ML-r2SCAN meta-GGA gives Sr2YIr3 (P4/mmm) a formation energy of -0.3 eV atom⁻¹.

ML-HSE06 hybrid DFT predicts that Zr replacing Mg (Zr_{Mg}) in K2MgHfO4 (P2/m) (remark: further charges may be stable) has a trap level Et − Ev (+1/0) of 5.0 eV.

ML-r2SCAN+rVV10 gives a ZrSiTe contact to PdS2 monolayer a Wad (unrelaxed) of 0.3 J/m².

ML-r2SCAN with HSE06's shift predicts that melt-quenched amorphous HfScSiAlON (20.6 at.% Hf, 12.4 at.% Sc, 5.8 at.% Si, 2.5 at.% Al, 25.8 at.% O and 32.9 at.% N) (remark: a learned potential made the glass; this method failed a lab check) has a predicted Eg (Tauc) of 3.4 eV.

an ML model of a learned potential predicts that glassy Ta0.38Si0.35Y0.27O1.37N0.457 has a mass per unit volume of 5.6 g/cc.

ML-r2SCAN meta-GGA gives zinc in aluminum at 700 K a grain boundary segregation free energy of -0.2 eV.

ML-r2SCAN meta-GGA predicts that BaAl2SiS6 (P-6) has an εs of 10.

ML-r2SCAN meta-GGA predicts that Cu2TaTi4O9 (P4/mmm) has a predicted band gap of 0.0 eV.

ML-r2SCAN meta-GGA predicts that Li9La3Zn4Pd8(101) surface (C2/m) has a surface energy per unit area of 0.9 J/m².

ML-RPBE predicts that Fe7Pd4Si3(010) surface (Cmmm) has a RPBE ΔE_ads(*O) of 0.7 eV.

ML-r2SCAN meta-GGA predicts that Lu4Al16Ir7Ru(110) surface (I4/mmm) has a vacuum work function of 4.1 eV.

ML-r2SCAN meta-GGA predicts that MgBeGeSiN4 (Pc) has a formation energy of -1.0 eV atom⁻¹.

ML-r2SCAN meta-GGA predicts that MnTi7O16 (P21/m) has an εs of 41.

ML-r2SCAN+rVV10 predicts that the (11-20) surface of MgSe (P63mc) has an E_vac − E_VBM of 6.5 eV.

ML-r2SCAN meta-GGA predicts that Y4Cu3Al(001) surface (Pmm2) has a vacuum work function of 2.9 eV.

ML-r2SCAN+U gives LiCrNb(P2O7)2 (P2/c) a formation energy of -2.5 eV atom⁻¹.

ML-r2SCAN meta-GGA gives In3Si7Au3S10 (Cmm2) (temperature: 300) a r2SCAN-BTE orientationally averaged lattice thermal conductivity at 300 K in the isotopically pure limit of 0.7 W m-1 K-1.

ML-r2SCAN meta-GGA gives amorphous SiO2/HfO2 with an oxide layer of 75% Ga and 25% Lu (remark: a learned potential made the glass; this method failed a lab check; the HfO2 is largely crystalline) a ΔVth of 0.03 V.

ML-r2SCAN meta-GGA predicts that Tb13Mg45Si (R3m) has a formation energy of -0.1 eV atom⁻¹.

ML-r2SCAN+rVV10 gives Zn2AuAlTe4(001) surface (I-42m) (from the bulk band edges) an E_vac − E_VBM of 5.0 eV.

ML-r2SCAN+rVV10 with HSE06 band edges predicts that GaPO4(01−12) (berlinite type) covered by Sn(100) has a Schottky barrier height for electrons of 2.4 eV.

ML-r2SCAN meta-GGA gives Mn6Ga2N (Fm-3m) an intrinsic resistivity at 300 K of 62 μΩ-cm.

ML-r2SCAN meta-GGA gives Fe6InRh (Cmmm) a predicted band gap of 0.0 eV.

ML-r2SCAN+rVV10 gives Ir(001) on SiC(110) (zinc blende structure) (remark: this method failed a lab check) a separation work of 4.6 J/m².

ML-r2SCAN with HSE06 band edges predicts that the interface between ScAl3 and AlN(0001) (remark: this method failed a lab check) has a Schottky barrier height for electrons of 2.4 eV.

ML-DFT (PBEsol) predicts that UPd3B (Fm-3m) has an intrinsic resistivity at 300 K of 62 μΩ-cm.

ML-r2SCAN meta-GGA gives glassy Hf0.63Si0.37O1.687N0.209 (remark: a learned potential made the glass) a total dielectric constant (electronic + ionic) of 13.

ML-r2SCAN meta-GGA predicts that glassy Al0.74Hf0.22Si0.04O0.849N0.521 (remark: a learned potential made the glass) has a total dielectric constant (electronic + ionic) of 12.

ML-r2SCAN+rVV10 predicts that Nb18Sn11Te31 (P3m1) has a bulk modulus B0 of 79 GPa.

ML-r2SCAN on a learned potential's paths predicts that migration of the O interstitial in LiBa3Ru2O9 (Cmcm) (path: the easiest) has a diffusion barrier of 0.8 eV.

ML-HSE06 + spin-orbit coupling predicts that In0.6875Ga0.3125As0.75P0.25/ZnSe on InP(001) (remark: this method failed a lab check) has a valence band offset of In0.6875Ga0.3125As0.75P0.25 with respect to ZnSe of 0.6 eV.

ML-r2SCAN meta-GGA gives La3As5O12 (Cmmm) (for T = 300 K) an isotopically pure lattice thermal conductivity of 2.2 W m-1 K-1.